Crystal; Symmetry; System; Method; Remark; Result
cubic ScAg3; Pm-3m; -; ML-r²SCAN; -; room-temperature resistivity 13.6 micro-ohm cm
monoclinic Sm2MnInO6; P21/c; -; ML-r²SCAN; -; clamped-ion permittivity ε∞ computed with the r2SCAN functional 4.97
Li6Pd2Si; R-3m; -; ML-r²SCAN; -; formation energy per atom -0.37 eV atom⁻¹
amorphous Sb20Ge11Se58S11; -; -; an ML model of a learned potential; -; mass per unit volume 4.48 g/cc
monoclinic Pb2AuF6; C2/m; -; ML-r2SCAN+rVV10; -; incompressibility 60 GPa
UO2F2; R-3m; -; ML-r2SCAN+rVV10; -; me* 32 m_0
LaScO3/PbZrO3 on a (001) Ba0.5Pb0.5Hf0.25Sn0.75O3 substrate; -; -; an ML model of a dielectric-dependent hybrid + SOC; this method failed a lab check; electron barrier from LaScO3 into PbZrO3 -1.86 eV
SrSnO3/SrSn0.5Zr0.5O3 on a (001) PrScO3 substrate; -; -; an ML model of a dielectric-dependent hybrid + SOC; this method failed a lab check; hole barrier from SrSnO3 into SrZr0.5Sn0.5O3 0.05 eV
Mn4RhS8; Pmm2; -; ML-HSE; -; estimated Eg 0.00 eV
Si–a-Ta0.7Zr0.3O2.35 interface; -; -; ML-r2SCAN with hybrid band edges; "a learned potential made the glass; this method failed a lab check"; ΔEc (Ta0.7Zr0.3O2.35 relative to Si) 0.74 eV
melt-quenched amorphous Zr26.2Hf8.3O58.3N7.2; -; -; ML-r2SCAN+rVV10; a learned potential made the glass; density (d) 6.53 g/cc
InP(110)–NbS interface; -; -; ML-r2SCAN with HSE06 band edges; this method failed a lab check; n-type barrier height 0.32 eV
fcc Pd(111)/rhombohedral MgB9N(0001); -; -; ML-r2SCAN+rVV10; this method failed a lab check; work of separation per unit area 4.19 J m⁻²
amorphous zirconium-titanium-silicon (37 at.% Zr, 28 at.% Ti and 35 at.% Si); -; -; ML-r²SCAN; "a learned potential made the glass; the modulus is about 15% above a fully relaxed glass's"; elastic modulus 138 GPa
orthorhombic Zn5Te4Se; Ima2; -; ML-r²SCAN; without LO-TO splitting; highest-frequency Γ mode without LO–TO splitting 214 cm^-1
orthorhombic calcium silicon nitride; -; Co incorporated on the Ca sublattice (CoCa), in the growth environment that most promotes this defect; ML-r2SCAN with HSE06 band edges; further charges may be stable; formation energy for EF in the middle of the band gap 1.59 eV
1L SnSe contacted by CuZn(110); -; -; ML-r2SCAN+rVV10 with HSE06 band edges; this method failed a lab check; n-type barrier height 0.76 eV
cubic HfO2(110)/α-AlAsO4(01-12), lattice match 3; -; -; ML-r2SCAN+rVV10; this method failed a lab check; work of separation per unit area 2.01 J m⁻²
amorphous Zr44Zn34W22 oxide; -; -; ML-r2SCAN+rVV10; a learned potential made the glass; elastic modulus 91 GPa
P63/mmc WS2(0001) on P21/c HfO2(10-1); -; -; ML-r2SCAN+rVV10 with HSE06 band edges; -; hole barrier from WS2 into HfO2 1.81 eV
BiInO3/PbTiO3 on a (001) SrSnO3 substrate; -; -; an ML model of a dielectric-dependent hybrid + SOC; this method failed a lab check; electron barrier from BiInO3 into PbTiO3 -0.83 eV
CuGa3Sb2Te2; P-4m2; at 300 K; ML-r2SCAN+rVV10; -; κ_lat without phonon-isotope scattering 13.7 W/m-K
NaPrP2S6; P21/c; (011) surface, from the bulk band edges; ML-r²SCAN; 4f levels left out; ionisation energy 5.99 eV
tetragonal K3Rb3Ca4H14; I4/mmm; -; ML-GW (G₀W₀@r2SCAN); -; estimated Eg 5.44 eV